{"formula": "rhombohedral Mg₂PtAl₃", "sg": "No. 166", "xc": "ML-r²SCAN", "cohesive energy with spin-orbit coupling [eV/atom]": 3.7}
{"formula": "monoclinic HfNiRuZn", "sg": "No. 10", "xc": "ML-r²SCAN", "cohesive energy with spin-orbit coupling [eV/atom]": 5.0}
{"formula": "monoclinic RhAcIrO₆", "sg": "No. 3", "xc": "ML-r²SCAN", "cohesive energy with spin-orbit coupling [eV/atom]": 5.3}
{"formula": "tetragonal MnGaSnPd₂₈Rh", "sg": "No. 123", "xc": "ML-r²SCAN", "cohesive energy with spin-orbit coupling [eV/atom]": 4.2}
{"formula": "tetragonal La₄GaAu₂Sb₈", "sg": "No. 121", "xc": "ML-r²SCAN+rVV10", "cohesive energy with spin-orbit coupling [eV/atom]": 4.2}
{"formula": "tetragonal ZnPd₈", "sg": "No. 139", "xc": "ML-r²SCAN", "cohesive energy with spin-orbit coupling [eV/atom]": 4.0}
{"formula": "Cs2Pt(OH)6", "sg": "P-3", "xc": "ML-r²SCAN+rVV10", "cohesive energy with spin-orbit coupling [eV/atom]": 3.8}
{"formula": "rhombohedral BaAgSn₂", "sg": "No. 166", "xc": "ML-r²SCAN", "cohesive energy with spin-orbit coupling [eV/atom]": 3.2}
{"formula": "Pd9MgBi2", "sg": "P4/mmm", "xc": "ML-r²SCAN", "cohesive energy with spin-orbit coupling [eV/atom]": 3.8}
{"formula": "tetragonal Ca₄In₃Ge", "sg": "No. 139", "xc": "ML-r²SCAN", "cohesive energy with spin-orbit coupling [eV/atom]": 2.9}
{"formula": "triclinic Rh₂NbF₈", "sg": "No. 2", "xc": "ML-r²SCAN+rVV10", "cohesive energy with spin-orbit coupling [eV/atom]": 4.7}
{"formula": "hexagonal Sc₈Ta₃Ga₂Ag₄Rh₁₁", "sg": "No. 194", "xc": "ML-r²SCAN", "cohesive energy with spin-orbit coupling [eV/atom]": 5.4}
{"formula": "trigonal NbTeGa", "sg": "No. 153", "xc": "ML-r²SCAN", "cohesive energy with spin-orbit coupling [eV/atom]": 4.1}
{"formula": "tetragonal TaW₆", "sg": "No. 139", "xc": "ML-r²SCAN", "cohesive energy with spin-orbit coupling [eV/atom]": 7.6}
{"formula": "Ga5CuB6Pd9W2", "sg": "P4/mmm", "xc": "ML-r²SCAN", "cohesive energy with spin-orbit coupling [eV/atom]": 4.9}
{"formula": "tetragonal Sc₂Au₃P₄", "sg": "No. 123", "xc": "ML-r²SCAN+rVV10", "cohesive energy with spin-orbit coupling [eV/atom]": 4.4}